# Learned estimates of DFT results for possibly hypothetical materials (not calculations)

CaY$_{7}$Cu$_{4}$Pt$_{4}$ in P2$_{1}$/m
functional: ML-DFT (r2SCAN)
shear modulus: 24.6 GPa

Tl$_{2}$W$_{2}$O$_{7}$ in P-1, migration of the Tl vacancy, ion charge: 1, path: the easiest
functional: ML-r2SCAN on a learned potential's paths
migration barrier: 0.57 eV

Zn(0001)/MoB$_{2}$(01−12) (rhombohedral MoB$_{2}$ type)
functional: ML-r2SCAN+rVV10
remark: this method failed a lab check
work of separation: 2.52 J/m²

Ca$_{2}$Ta(PO$_{4}$)$_{3}$ in Fddd, (012) slab, from the bulk band edges
functional: ML-hybrid DFT (HSE06)
ionization potential: 9.03 eV

CsTlHgBr4 in P-3
functional: ML-hybrid DFT (HSE06)
estimated band gap: 3.18 eV

amorphous Ti86Co14 oxide
functional: ML-r2SCAN with HSE06's shift
remark: a learned potential made the glass; this method failed a lab check
estimated Tauc gap: 3.92 eV

AlN/In$_{0.0625}$Al$_{0.375}$Ga$_{0.5625}$N interface, (0001) orientation, at the in-plane lattice constant of In$_{0.0625}$Ga$_{0.9375}$N
functional: ML-HSE06+SOC
remark: this method failed a lab check
hole barrier from the first layer into the second: -0.26 eV

Pr$_{2}$CuO$_{4}$ in I4/mmm
functional: ML-r2SCAN+U
formation energy: -2.87 eV per atom

LaMg$_{3}$(100) covered by MgRh$_{2}$O$_{4}$(100)
functional: ML-r2SCAN+rVV10
remark: this method failed a lab check
work of separation: 5.39 J/m²

a-Si$_{54}$N$_{32}$H$_{11}$O$_{3}$ (ρ = 2.303 g/cm³)
functional: ML-DFT (r2SCAN)
remark: a learned potential made the glass
static dielectric constant: 9.9

Pt$_{5}$In in C2/m, (110) slab
functional: ML-DFT (r2SCAN)
surface energy: 1.64 J/m²

RuSb on an AlGaSb$_{2}$(001) substrate
functional: ML-r2SCAN with HSE06 band edges
remark: this method failed a lab check
electron barrier: 0.57 eV

P63/mmc Pt2Si3(0001) on Fm-3m NaCl(100)
functional: ML-r2SCAN+rVV10
remark: this method failed a lab check
work of separation: 0.39 J/m²

V$_{3}$CoSn$_{4}$ in R-3m
functional: ML-DFT (r2SCAN)
formation energy: 0.00 eV per atom

TaTl on amorphous SiO2
functional: ML-DFT (r2SCAN)
remark: a learned potential made the glass
unrelaxed work of separation: 0.17 J/m²

CdS$_{0.75}$Te$_{0.25}$/InAs interface, (001) orientation, at the in-plane lattice constant of In$_{0.8125}$Ga$_{0.1875}$As
functional: ML-HSE06+SOC
remark: this method failed a lab check
electron barrier from the first layer into the second: -0.38 eV

Lu$_{2}$Au$_{2}$In in P4/mbm, (201) slab
functional: an ML model of the study of adsorption in HSE06 (starting from r2SCAN's structures)
adsorption energy of N by HSE06: -0.80 eV

NiAl(110) on TiAl-ended Ti3AlC(111) (antiperovskite structure)
functional: ML-r2SCAN+rVV10
remark: this method failed a lab check
work of separation: 4.02 J/m²

TiN(100) contact to 1L-ZrSe$_{3}$
functional: ML-r2SCAN+rVV10 with HSE06 band edges
remark: this method failed a lab check
electron barrier: 0.34 eV

BaNa$_{3}$CaSbO$_{6}$ in Fddd
functional: ML-DFT (r2SCAN)
electronic permittivity: 3.26

CaV$_{2}$O$_{4}$ in I4$_{1}$/a
functional: ML-DFT (r2SCAN)
mean electron effective mass: 13.3 electron masses

Fm-3m HgF2(111) on Fd-3m Ge(110), fit 3
functional: ML-r2SCAN+rVV10 with HSE06 band edges
valence offset (film less substrate): -2.62 eV

Ca5Mn7Cu4GeIr2 in R-3m
functional: ML-DFT (r2SCAN)
plasma frequency: 1.91 eV

SrLa$_{2}$Al$_{4}$Ga$_{2}$ in C2/m
functional: ML-DFT (r2SCAN)
plasma frequency: 2.89 eV